Surrogate-model predictions for real and hypothetical materials (not first-principles results)

ML-r2SCAN gives Au2MgPt3Ge4 (P-4m2) a R(650 nm) of 60 %.
ML-r2SCAN gives PdMg5 (P4/mmm) a R(650 nm) of 84 %.
ML-r2SCAN predicts that La2Pt4ZnSi3 (P-4m2) has a R(650 nm) of 49 %.
ML-r2SCAN gives ZnAu2Ni6 (Immm) a R(650 nm) of 67 %.
ML-r2SCAN predicts that MoAu4O4 (I4/mmm) has a R(650 nm) of 39 %.
ML-r2SCAN+rVV10 gives Sr7Cs2 (P-3m1) a R(650 nm) of 69 %.
ML-r2SCAN predicts that Pd7Ag2InMg2Ca16 (Fmm2) has a R(650 nm) of 70 %.
ML-r2SCAN predicts that La3Ni7Si4 (C2/m) has a R(650 nm) of 54 %.